In place of calculations or measurements, all entries below give a machine-learned model's estimate of what the named method would yield. Some random noise has been added.

At the ML-estimated HSE06 level, the neutral binding energy (referenced to the two isolated neutral defects, positive if pairing is favoured) for CeO2 (Fm-3m) containing Sb at a site normally held by O and one Pd atom in an interstitial position as nearest neighbours is 3.43 eV.
Density functional theory with ML-estimated HSE06 puts the neutral-pair binding energy for a vacancy on the Se sublattice and Bi occupying one Se site in adjacent positions in the monolayer MoSe2 lattice at 1.4 eV.
The work of separation after relaxation obtained with ML-estimated r2SCAN for the Pd(001)/X2 oxyorthosilicate-type Y2SiO5(-111) junction incorporating 6.6e14 Cr atoms per square centimetre (remark: not checked against measurements) is 1.45 J/m².
For a system consisting of the Au(111)/NbN(001) (rock salt structure) interface after the addition of 12.2 atoms/nm² of Si (remark: this method has passed no lab check, and failed one on pairs that react), the ML-estimated r2SCAN+rVV10 work of separation after relaxation is 2.0 J/m2.
